Note: every value here is a machine-learned estimate of the named method's result; none was calculated or measured. Some random noise has been added.

We report the ML-predicted r2SCAN separation energy per unit area (after relaxation, impurity kept on the side that minimizes the energy) for the W(110)/B-type pentoxide-type Nb2O5(111) boundary decorated with N at a dose of 1.3e15 cm^-2 (remark: not checked against measurements) as 0.61 J/m2.
With exchange and correlation described by ML-predicted HSE06, the defect binding energy (pair and separate parts all uncharged, positive means bound) for monoclinic HfO2 containing the Cu interstitial and an extra Hf atom between lattice sites as nearest neighbours is -0.9 eV.
Modelling the interface between Mo(110) and LaAlO3(10-10) (rhombohedral perovskite structure) containing B impurities at 1.4e15 cm⁻² (remark: not checked against measurements) with ML-predicted r2SCAN, one finds that the relaxed work of separation (cost per unit area of detaching the film, with the impurity on the more favourable face) is 1.1 J/m2.
Using ML-predicted r2SCAN, we find that the relaxed work of separation (impurity left on the energetically preferred surface) for Pd(001) bonded to HfO2(-111) (baddeleyite structure) with S at a coverage of 0.89 ML in between (remark: not checked against measurements) is 0.09 J/m2.
What does ML-predicted HSE06 give for the defect-pair binding energy (all species neutral, positive for attraction) of one Mg atom in place of a host Zr atom directly beside the Zr vacancy in ZrSiO4 (I41/amd)? about -0.3 eV.
For reference, the ML-predicted r2SCAN segregation energy for an interface between amorphous TiO2 and Ge(001) containing a single Sc interstitial (remark: an idealized interface; a learned potential made the glass) is -6.56 eV.
Estimated segregation energy (final minus initial energy as the dopant leaves the semiconductor interior for the best interface site) for the B interstitial at the interface of SiGe(110) with an overlayer of IrSi (remark: an idealized interface) (ML-predicted r2SCAN): -2.3 eV.
The interfacial segregation energy for the P_Ge substitutional defect at the interface between Er5Si3 and Ge(111) (remark: an idealized interface), according to ML-predicted r2SCAN, is -2.61 eV.
In the ML-predicted r2SCAN description of the interface between Be(0001) and MgF2(101) (rutile structure) containing a sheet density of 5.9e14 Cl atoms per cm² (remark: not checked against measurements), the work of separation (relaxed, with the impurity staying on whichever surface gives the lower energy) is 0.1 J/m2.
Question: For the nearest-neighbour pair of Bi on the Te sublattice and the Pt_Zn substitutional defect in ZnTe, what is the binding energy (drop in energy from two distant neutral defects to one neutral pair) in ML-predicted HSE06? Answer: 2.2 eV.
For a system consisting of the Nb interstitial placed at the RuB2-on-Ge(001) interface (remark: an idealized interface), the ML-predicted r2SCAN bulk-to-interface transfer energy (dopant energy at the best interface site minus that in the semiconductor) is about -1.7 eV.
ML-predicted r2SCAN+rVV10 puts the relaxed separation work (lower of the values for leaving the impurity on the film or on the substrate) for Fe2P-type Pd2Si(11-21) coated with Ru(0001), with 9.4e14 atoms/cm² of Si at the boundary (remark: this method has passed no lab check, and failed one on pairs that react) at 3.2 J/m2.
The predicted relaxed separation work for the Sr(001)/ZrN(110) (rock salt structure) interface after the addition of an amount of Cl equivalent to 0.86 ML (remark: this method has passed no lab check, and failed one on pairs that react), using ML-predicted r2SCAN+rVV10, is about 1.5 J/m2.
The neutral-pair binding energy for the Be_Si substitutional defect immediately neighbouring one N atom in an interstitial position in silicon, according to ML-predicted HSE06, is about 2.4 eV.
In ML-predicted r2SCAN, the interfacial work of separation associated with the Sn(100)/SnO2(101) (rutile structure) junction incorporating C impurities at 6.4e14 cm⁻² (remark: not checked against measurements) is 0.04 J/m2.
The ML-predicted r2SCAN data give the work of separation (relaxed separated slabs minus the joined interface, per unit area, with the impurity on its preferred side) for an overlayer of TiN(001) on TiSi2(001) (C49 structure) with 11.6 atoms/nm² of O at the buried interface (remark: not checked against measurements) as about 1.0 J/m².
